Approximate values from a learned model for real and hypothetical materials (not first-principles results)

compound; functional; areal energy density of the interface [J/m²]
Sc₅Si₃ contact to CdTe(110); ML-r²SCAN; -0.13
ErAs contact to N-terminated diamond(100); ML-r²SCAN; 2.64
K on AlGaN2(10-10); ML-r²SCAN; 1.58
WIr contact to AlGaSb₂(001); ML-r²SCAN; 0.83